compound  symmetry  case  method  remark  result
rhombohedral Ba2FePuO6 (barium iron plutonium oxide)  R3  -  ML-r2SCAN+U  -  mean electron mass 8 electron masses
tetragonal Ca2ZrS4 (calcium zirconium sulfide)  I4/mmm  neutral missing sulfur atom (v_{S}), sulfur-rich environment  ML-r2SCAN+rVV10  -  defect formation energy 2.3 eV
monoclinic Mg-La-In compound Mg6LaIn3  P21/m  -  ML-r2SCAN+rVV10  -  energy of formation -0.2 eV per atom
hexagonal Ti2AlN (titanium aluminum nitride)  P63/mmc  -  ML-r2SCAN  -  mean linear thermal expansion at 300 K 7 ppm/K
Nb3Sb deposited on F-terminated diamond(111)  -  -  ML-r2SCAN  -  interface energy -4.0 J/m²
LuNbO4(22-1) (C2/c) contacted by HfRu(110) (Pm-3m), coincidence cell 3  -  -  ML-r2SCAN+rVV10 with HSE06 band edges  this method failed a lab check  electron barrier 1.0 eV
amorphous SiO2/HfO2 with an oxide layer of 75% Y and 25% Al  -  -  ML-r2SCAN  a learned potential made the glass; this method failed a lab check; the HfO2 is largely crystalline  threshold shift -0.29 V
LuNbO4  C2/c  Nb on Lu's site  ML-DD-RSH-CAM  further charges may be stable  transition level above valence band (+1/0) 4.8 eV
Rb2Te(111) (Fm-3m) contacted by Ta(110) (Im-3m)  -  -  ML-r2SCAN+rVV10 with HSE06 band edges  this method failed a lab check  electron barrier 0.0 eV
YCr2O4  P-1  -  ML-r2SCAN  without LO-TO splitting  top optical phonon 658 cm⁻¹
amorphous 80.2In2O3–10.8GeO2–9BaO (mol%)  -  -  ML-r2SCAN+rVV10  a learned potential made the glass  formation energy -1.8 eV/atom
ZnGeAs2  I-42d  interstitial Ga  an ML model of the study of a defect (r2SCAN, against HSE06's band edges)  further charges may be stable  defect's formation energy in mid-gap, under the growth that favours it 2.9 eV